Estimates, from a fitted model

For each compound: ML-estimated volume per atom [Å³]; ML-estimated formation enthalpy [eV/at.]; ML-estimated bulk modulus B [GPa]; ML-estimated Debye temperature Θ_D [kelvin]; ML-estimated highest Raman-active frequency [cm⁻¹]
Zr$_{21}$Co$_{8}$Bi$_{7}$C$_{12}$: 16.4 -0.74 143 362 595
HfCu$_{2}$Hg$_{2}$Se$_{2}$Cl$_{6}$: 25 -1.03 28.1 160 335
Ga$_{6}$CoH$_{4}$Br$_{2}$N$_{2}$: 16.1 -0.48 36.5 265 1798
SrNa$_{2}$VO$_{3}$F$_{3}$: 13.9 -2.98 51 367 921
LiZn2Si: 15.0 -0.18 67 396 378
Ca$_{11}$Sb$_{10}$: 31 -1.03 41.7 245 217
Rb$_{4.95}$K$_{0.05}$GeAs$_{3}$: 35 -0.52 17.7 150 274
InH$_{2}$O$_{6}$S$_{4}$I$_{4}$Al$_{2}$: 23 -1.27 16.2 178 1995
GaH$_{5}$C$_{2}$SCl$_{3}$: 16.2 -0.42 8.9 183 2861
Al$_{7}$PtN$_{10}$: 9.7 -1.15 239 802 847
Ho4LiMnO8: 12.8 -3.41 143 397 691
ZnCrGe: 14.8 -0.12 93 344 253
Pt5As0.8Te0.2 [R32]: 15.6 -0.11 219 179 222
YSb$_{3}$: 27 -0.65 56 204 164
Ba$_{1.9}$Eu$_{0.1}$Zn$_{0.2}$B$_{2}$S$_{5.2}$: 23 -1.45 36.2 241 943
ErTa$_{6}$Sn$_{6}$: 21 -0.26 134 308 260